Approximate values from a learned model for known or invented materials:

Formula & Symmetry & Functional & DOS spin polarization at E$_{F}$ [%] \\
\hline
Au1 Ba3 Ir1 & C2/m, monoclinic & ML-r2SCAN+rVV10 & 0 \\